Estimated by a model fitted to DFT

{"formula": "wurtzite zinc oxide", "case": "sodium–niobium defect pair (Na_Zn–Nb_Zn)", "xc": "ML-HSE06 hybrid DFT", "remark": "shallow levels aren't counted", "(0/1+) defect level above the top of the valence band [eV]": 2.49}
{"formula": "ZnTe", "sg": "F-43m", "case": "K on Zn's site next to P on Te's site", "xc": "ML-estimated HSE06 hybrid DFT", "pairing energy for EF = Ev + Eg/2 (energy released on pairing) [eV]": -0.12}